Surrogate-model predictions

Task: estimate the surrogate HSE06 result for the first-neighbour pair formed by Si on the Mo sublattice and the Si_Mo substitutional defect in molybdenite (MoS2) in P63/mmc (remark: shallow levels aren't counted).
Answer: location of ε(-2/-3) above the valence band edge 1.41 eV

Task: estimate the estimated HSE06 result for a lanthanum atom occupying an aluminum site next to phosphorus in place of one oxygen atom in sapphire (Al2O3) (remark: shallow levels aren't counted).
Answer: +1/0 ionization level above the VBM 3.31 eV

Task: estimate the ML-HSE06 result for a Cl atom at an interstitial site beside a Fe_Sn substitution in litharge-type SnO (remark: shallow levels aren't counted).
Answer: E(+1/-1) − E_VBM 0.44 eV

Q: What does ML-r2SCAN give for Cl interstitial, q = +3 in rutile TiO2?
A: The migration enthalpy is 1.19 eV.

Task: estimate the ML-estimated HSE06 result for the Na_Hf-Re_Hf complex in m-HfO2.
Answer: energy gain upon Na_Hf(-3) + Re_Hf(+3) → Na_Hf–Re_Hf(0) 2.46 eV

Task: estimate the estimated HSE06 result for Cu at an interstitial site next to As at a site normally held by O in β-Ga2O3 (remark: shallow levels aren't counted).
Answer: transition level above valence band (+4/+3) 1.25 eV

Q: What does estimated HSE06 give for Ag on Si's site next to interstitial N in diamond cubic Si in Fd-3m (remark: shallow levels aren't counted)?
A: The 0/-1 charge-state transition energy above the VBM is 0.78 eV.

Task: estimate the surrogate HSE06 result for Hf on Si's site next to Mn on Si's site in zircon-type ZrSiO4.
Answer: energy gain upon Hf_Si(0) + Mn_Si(-2) → Hf_Si–Mn_Si(-2) 0.11 eV

Task: estimate the ML-HSE06 result for the Fe_i defect in the first coordination shell of Nb on the Mg sublattice in rock-salt MgO.
Answer: binding energy associated with Nb_Mg(+3) + Fe_i(+2) → Nb_Mg–Fe_i(+5) -2.16 eV

Task: estimate the surrogate HSE06 result for a Cr interstitial next to interstitial Li in alpha-GaN.
Answer: stabilization energy of the pair in Cr_i(+3) + Li_i(+1) → Cr_i–Li_i(+4) -1.13 eV

Task: estimate the ML-estimated HSE06 result for mobile interstitial H carrying total charge +1 in zinc-blende ZnTe.
Answer: migration energy 0.53 eV

Task: estimate the estimated HSE06 result for Cr atom at an interstitial site in the 0 charge state in WS2 (bulk 2H).
Answer: migration barrier 1.1 eV

Q: What does surrogate HSE06 give for As on O's site next to Se on O's site in cubic Y2O3 (remark: shallow levels aren't counted)?
A: The 0/-1 thermodynamic level (from VBM) is 3.04 eV.

Q: What does estimated HSE06 give for the Cd_Al-Si_N pair in wurtzite AlN in P63mc (remark: shallow levels aren't counted)?
A: The transition level for +1/0 relative to the VBM is 2.03 eV.

Q: What does surrogate HSE06 give for Ag substituting for C and the Li interstitial side by side in 4H-SiC (remark: shallow levels aren't counted)?
A: The thermodynamic charge transition level (+2/+1) from the valence band is 0.43 eV.

Q: What does ML-predicted HSE06 give for N on Sb's site next to Te on Sb's site in zinc-blende GaSb?
A: The binding energy (Fermi level at the valence band's top) is 0.08 eV.